Machine-learning estimates, not calculations

{"compound": "Pt(100) (Fm-3m) on CuSe2(001) (Pnnm)", "method": "estimated r2SCAN+rVV10", "ideal work of separation [J m-2]": 2.64}
{"compound": "CrB(010) (Cmcm) on CoSi(110) (P213)", "method": "estimated r2SCAN+rVV10", "ideal work of separation [J m-2]": 3.9}